Surrogate-model predictions

P63/mmc Nb2GaC(0001) on Fm-3m ThN(100)
functional: surrogate r²SCAN+rVV10
work of separation: 2.79 J/m²

P-43m Cu3NbS4(110) on F-43m ZnSe(110)
functional: surrogate r²SCAN+rVV10
work of separation: 0.71 J/m²

Mo3B2(110) on ZnSb(010)
functional: surrogate r²SCAN+rVV10
remark: this method failed a lab check: work of separation
work of separation: 2.69 J/m²

Cr3C(001) on CaF2(111)
functional: surrogate r²SCAN+rVV10
remark: this method failed a lab check: work of separation
work of separation: 0.79 J/m²

Fd-3m MgAl2O4(110) on Pm-3m SrTiO3(100)
functional: surrogate r²SCAN+rVV10
work of separation: 1.65 J/m²

P63/mmc Mg(0001) on Pnma LaFeO3(100)
functional: surrogate r²SCAN+rVV10
remark: this method failed a lab check: work of separation
work of separation: 1.27 J/m²

Cu3Au(100) on ZrB2(11-20)
functional: surrogate r²SCAN+rVV10
work of separation: 4.3 J/m²

Fm-3m Ni(111) on Fm-3m ErSb(100)
functional: surrogate r²SCAN+rVV10
work of separation: 2.54 J/m²

Ba(110) on Mo2C(101) (ζ-Fe2N structure)
functional: surrogate r²SCAN+rVV10
remark: this method has passed no lab check, and failed one on pairs that react
work of separation: 2.14 J/m²

PrB6(111) on Bi(0001)
functional: surrogate r²SCAN+rVV10
work of separation: 0.5 J/m²

Sc(0001) on anti-CdI2-structured Ta2C(0001)
functional: surrogate r²SCAN+rVV10
remark: this method has passed no lab check, and failed one on pairs that react
work of separation: 4.12 J/m²

YCu5(11-21) on RuO2(100)
functional: surrogate r²SCAN+rVV10
work of separation: 2.8 J/m²

Sr(10-11) on LaAsTe(001)
functional: surrogate r²SCAN+rVV10
remark: this method failed a lab check: work of separation
work of separation: 1.44 J/m²

SrHg(110) on InVO4(010)
functional: surrogate r²SCAN+rVV10
remark: this method failed a lab check: work of separation
work of separation: 2.19 J/m²

Ta5N6(0001) on Mo(111)
functional: surrogate r²SCAN+rVV10
work of separation: 3.48 J/m²

Ga(100) on Sb(01-15)
functional: surrogate r²SCAN+rVV10
work of separation: 0.7 J/m²

NiAl(110) on RuSe2(100)
functional: surrogate r²SCAN+rVV10
remark: this method failed a lab check: work of separation
work of separation: 1.63 J/m²

V3Sn(110) on AlF3(11-20)
functional: surrogate r²SCAN+rVV10
remark: this method failed a lab check: work of separation
work of separation: 1.09 J/m²

RuGa2(010) on InP(111)A
functional: surrogate r²SCAN+rVV10
work of separation: 1.98 J/m²

Ga(010) on YB-ended YB2(11−21) (aluminium diboride structure)
functional: surrogate r²SCAN+rVV10
remark: this method has passed no lab check, and failed one on pairs that react
work of separation: 1.99 J/m²

Ru2Si(001) on MnIr(112)
functional: surrogate r²SCAN+rVV10
work of separation: 5.27 J/m²

Ti5Al2C3(0001) on zinc-blende BN(111)A
functional: surrogate r²SCAN+rVV10
remark: this method failed a lab check: work of separation
work of separation: 4.5 J/m²

Ta2N(0001) on Cu3Al(100)
functional: surrogate r²SCAN+rVV10
work of separation: 4.38 J/m²

TiW(110) [bcc (110)] on InGaP2(112) [zincblende (110)]
functional: surrogate r²SCAN+rVV10
remark: this method failed a lab check: work of separation
work of separation: 3.01 J/m²

P63/mcm Ta5N6(0001) on P63/mmc Zn(0001)
functional: surrogate r²SCAN+rVV10
work of separation: 2.23 J/m²

Pd3Sn(111) on NdB6(111)
functional: surrogate r²SCAN+rVV10
work of separation: 2.5 J/m²

YbIn(100) on HfSiS(001)
functional: surrogate r²SCAN+rVV10
work of separation: 1.37 J/m²

F-43m SiGe(110) on P63mc ZnO(11-20)
functional: surrogate r²SCAN+rVV10
work of separation: 1.97 J/m²

F-43m InAs(110) on Fddd Sc2Te3(001)
functional: surrogate r²SCAN+rVV10
work of separation: 0.96 J/m²

Zr(0001) on NbIr3(100)
functional: surrogate r²SCAN+rVV10
work of separation: 6.2 J/m²

RbN3(112) on As2S3(010)
functional: surrogate r²SCAN+rVV10
work of separation: 0.26 J/m²

SrPd5(0001) on IrGe(001)
functional: surrogate r²SCAN+rVV10
work of separation: 3.45 J/m²